interface between WB2 and AlGaSb2(110) by ML-r2SCAN => interface energy 1.52 J/m²
Mo5Si3 on InAlP2(110) by ML-r2SCAN => interface energy 1.52 J/m²
interface between Ti2Ga3 and Si(111) by ML-r2SCAN => interface energy 0.77 J/m²
interface between W5Si3 and 6H-SiC(0001) by ML-r2SCAN => interface energy 2.24 J/m²
interface between VAu2 and β-Ga2O3(-201) by ML-r2SCAN => interface energy 0.56 J/m²
interface between MoNi4 and O-terminated diamond(110) by ML-r2SCAN => interface energy 0.85 J/m²
interface between PtSn and Ga2AsP(110) by ML-r2SCAN => interface energy 0.81 J/m²
PdSn on GaN(10-10) by ML-r2SCAN => interface energy 1.73 J/m²